Predictions of a model fitted to DFT (not first-principles results)

Crystal  Symmetry  Method  Electron polaron coupling constant α
KNd4AgTe2O5  P21  ML-r2SCAN meta-GGA  2.94